Machine-learning estimates, not calculations

compound; functional; remark; work of separation [J/m²]
Zn₂SnO₄ (100) [spinel (110)]/cubic HfO₂ (110) interface; ML-estimated r2SCAN+rVV10; -; 2.45
Li₂PdO₂ (011)/RbN₃ (101) interface; ML-estimated r2SCAN+rVV10; -; 0.41
P-3m1 Ta2C(01-11) on Pm-3m NdCd(110); ML-estimated r2SCAN+rVV10; -; 2.55
FeAl₃Si₂ (001)/Ag₃PO₄ (100) interface; ML-estimated r2SCAN+rVV10; this method failed a lab check: work of separation; 2.84
W₂C (101)/CaH₂ (001) interface; ML-estimated r2SCAN+rVV10; this method failed a lab check: work of separation; 2.65
Fm-3m Co2FeAl(110) on F-43m BAs(110); ML-estimated r2SCAN+rVV10; this method failed a lab check: work of separation; 2.53
Mo(110) on B-ended W2B(001) (CuAl2 structure); ML-estimated r2SCAN+rVV10; this method has passed no lab check, and failed one on pairs that react; 5.4
CuS₂ (110)/Zr₅Ge₃ (10-10) interface; ML-estimated r2SCAN+rVV10; -; 4.21
Ag₂MoO₄ (111)/PtF₄ (110) interface; ML-estimated r2SCAN+rVV10; -; 1.36
Zn (0001)/InGaP₂ (100) [zincblende (110)] interface; ML-estimated r2SCAN+rVV10; this method failed a lab check: work of separation; 0.83
Cu₂SnTe₃ (101)/LaMg₂ (111) interface; ML-estimated r2SCAN+rVV10; -; 2.02
Pnma PdGe(101) on Pa-3 PdAs2(100); ML-estimated r2SCAN+rVV10; -; 1.73